# ML estimates for real and hypothetical materials (not calculations)

Crystal	Symmetry	Theory	Debye temperature [K]
Ga3YN4	I-42m, no. 121	ML-r2SCAN meta-GGA	457
YMnFeC2	I-4m2	ML-r2SCAN meta-GGA	535
Zn3V3Ti3Si5Ge3	P4/nmm, no. 129	ML-r2SCAN meta-GGA	560
Rh8Zn4ScZr2Ba	P4/mmm, no. 123	ML-r2SCAN meta-GGA	317
Al8NiHo2	P4/mmm, no. 123	ML-r2SCAN meta-GGA	481
Ga3Zn4RuCa2	P-4m2, no. 115	ML-r2SCAN meta-GGA	287
C12H10Br2N4Zn	C2/c, no. 15	ML-r²SCAN+rVV10	226
Zr8Au4CN3	P-3m1	ML-r2SCAN meta-GGA	340
TiLa2CaN4	P6_322, no. 182	ML-r2SCAN meta-GGA	382
Sr2Zn2Ga2As3P	Cmc21	ML-r²SCAN+rVV10	313
Ag2CdSiSO3	Cm	ML-r²SCAN+rVV10	239
SrMg2P2	I4/mmm	ML-r²SCAN+rVV10	330
Ra8As4OF2	I4/mmm, no. 139	ML-r²SCAN+rVV10	175
PbTlHf5B8	P3m1, no. 156	ML-r2SCAN meta-GGA	416
Zn4AuNi	F-43m, no. 216	ML-r2SCAN meta-GGA	275
Ba2Ni3Ge2O10H2	C2/m, no. 12	ML-r²SCAN+U	403